Machine-learning estimates, not calculations

Within estimated r²SCAN+rVV10, Fddd RuGa$_{2}$(111) on Pnma GeSe(100) is found to have a work of separation per unit area of 1 J m-2.
Fm$\bar{3}$m PmPo(100) on Im$\bar{3}$m Mo(110) was studied in estimated r²SCAN+rVV10, where its work of separation per unit area equals 2.27 J m-2.
Within estimated r²SCAN+rVV10, Pt₂Ge₃(201) (Pnma) deposited on Cs₂PtCl₆(110) (Fm-3m) (remark: this method failed a lab check: work of separation) is found to have a work of separation per unit area of 0.44 J m-2.
Pm$\bar{3}$m LiTl(110) on P6/mmm YB$_{2}$(10$\bar{1}$1) was studied in estimated r²SCAN+rVV10, where its work of separation per unit area equals 1.82 J m-2.
Fm-3m La(100) on Pm-3n V3Sn(100) was studied in estimated r²SCAN+rVV10, where its work of separation per unit area equals 2.59 J m-2.
Within estimated r²SCAN+rVV10, P213 PdGa(100) on Fm-3m YN(100) (remark: this method failed a lab check: work of separation) is found to have a work of separation per unit area of 1.81 J m-2.
Within estimated r²SCAN+rVV10, Pm$\bar{3}$m NdHg(110) on Cc Cu$_{2}$SnS$_{3}$(010) (remark: this method failed a lab check: work of separation) is found to have a work of separation per unit area of 2.32 J m-2.
Pnnm FeP2(101) on F-43m ZnSe(100) was studied in estimated r²SCAN+rVV10, where its work of separation per unit area equals 1.08 J m-2.
Within estimated r²SCAN+rVV10, Hf-terminated orthorhombic perovskite-structured SrHfO$_{3}$(010) with a V(110) overlayer (remark: this method failed a lab check: a work of adhesion's change between two substrates) is found to have an interface separation energy of 2.02 J m-2.
Within estimated r²SCAN+rVV10, P6/mmm YCo$_{5}$(11$\bar{2}$1) on P6$_{3}$/mmc Ru(10$\bar{1}$0) is found to have a work of separation per unit area of 4.39 J m-2.
Within estimated r²SCAN+rVV10, P6$_{3}$/mmc Ti$_{2}$GaC(0001) on P6/mmm HfB$_{2}$(10$\bar{1}$1) is found to have a work of separation per unit area of 4.23 J m-2.
Fm-3m TiN(100) on Fm-3m VH2(110) was studied in estimated r²SCAN+rVV10, where its work of separation per unit area equals 2.08 J m-2.
Imma BaPbO$_{3}$(121) on F$\bar{4}$3m TiPtGe(110) was studied in estimated r²SCAN+rVV10, where its work of separation per unit area equals 4.22 J m-2.
Within estimated r²SCAN+rVV10, P6$_{3}$/mmc V$_{2}$GaC(0001) on Fm$\bar{3}$m Ca(111) is found to have a work of separation per unit area of 2.3 J m-2.
Within estimated r²SCAN+rVV10, Pm-3n V3Sn(100) on R-3 ZnTiO3(10-14) (remark: this method failed a lab check: work of separation) is found to have a work of separation per unit area of 2.04 J m-2.
P6/mmm ThIr5(11-21) on Fm-3m Cu(111) was studied in estimated r²SCAN+rVV10, where its work of separation per unit area equals 3.76 J m-2.